Estimated by a model fitted to DFT

[estimated HSE06] rutile GeO2, copper–carbon defect pair (Cu_{Ge}–C_{Ge}) (remark: shallow levels aren't counted): transition level above valence band (+1/0) = 0.37 eV
[surrogate HSE06] monoclinic HfO2, oxygen–copper defect pair (O_{i}–Cu_{i}) (remark: shallow levels aren't counted): transition level above valence band (+3/+2) = 0.64 eV
[estimated HSE06] alpha-quartz SiO2, zinc–nitrogen defect pair (Zn_{Si}–N_{O}) (remark: shallow levels aren't counted): transition level above valence band (0/-1) = 2.65 eV
[ML-estimated HSE06] HfZrO4 [Pc, #7], yttrium–scandium defect pair (Y_{Zr}–Sc_{Hf}), modeled as an ordered alloy (remark: shallow levels aren't counted): transition level above valence band (0/-2) = 1.15 eV
[ML-estimated HSE06] diamond (C), copper–indium defect pair (Cu_{i}–In_{C}) (remark: shallow levels aren't counted): transition level above valence band (+1/0) = 0.7 eV
[ML-HSE06] 4H-SiC [P63mc, #186], nickel–chlorine defect pair (Ni_{i}–Cl_{C}) (remark: shallow levels aren't counted): transition level above valence band (0/-1) = 2.78 eV
[ML-predicted HSE06] ZrSiO4 [I41/amd], Li on Si's site next to Nb on Zr's site (remark: shallow levels aren't counted): transition level above valence band (+2/+1) = 0.61 eV
[ML-predicted HSE06] hexagonal La2O3, vacancy–carbon defect pair (Va_{O}–C_{O}) (remark: shallow levels aren't counted): transition level above valence band (0/-1) = 4.23 eV
[surrogate HSE06] beta-Si3N4, silicon–rhenium defect pair (Si_{N}–Re_{Si}) (remark: shallow levels aren't counted): transition level above valence band (-3/-4) = 5.72 eV
[estimated HSE06] h-BN, chromium–indium defect pair (Cr_{i}–In_{B}) (remark: shallow levels aren't counted): transition level above valence band (+2/+1) = 1.53 eV
[ML-predicted HSE06] HfSiO4 [I41/amd, #141], magnesium–arsenic defect pair (Mg_{Si}–As_{O}) (remark: shallow levels aren't counted): transition level above valence band (+1/0) = 2.79 eV
[ML-estimated HSE06] bixbyite In2O3 [Ia-3, #206], nitrogen–beryllium defect pair (N_{O}–Be_{In}) (remark: shallow levels aren't counted): transition level above valence band (+4/+3) = 1.17 eV
[ML-predicted HSE06] zinc-blende AlAs [F-43m], Ca on Al's site next to La on Al's site (remark: shallow levels aren't counted): transition level above valence band (+1/0) = 0.15 eV
[ML-HSE06] rhombohedral LaAlO3 [R-3c], Li on La's site next to interstitial K (remark: shallow levels aren't counted): transition level above valence band (+2/+1) = 0.16 eV
[estimated HSE06] β-Ga2O3 [C2/m, #12], silicon–antimony defect pair (Si_{O}–Sb_{Ga}) (remark: shallow levels aren't counted): transition level above valence band (+4/+2) = 1.71 eV
[ML-estimated HSE06] InGaZnO4 [P2/m, #10], zinc–oxygen defect pair (Zn_{i}–O_{i}), modeled as an ordered alloy (remark: shallow levels aren't counted): transition level above valence band (+3/+2) = 0.11 eV